Task: estimate the ML-r²SCAN result for a-HfSiO4 covered by largely disordered BeRh, with 4.5 interfacial O atoms per nm² (remark: a learned potential made the glass; this method failed a lab check).
Answer: effective work function (EWF) 4.81 eV

Task: estimate the ML-r²SCAN result for BaV2O6 in P-31m.
Answer: bulk modulus B 103 GPa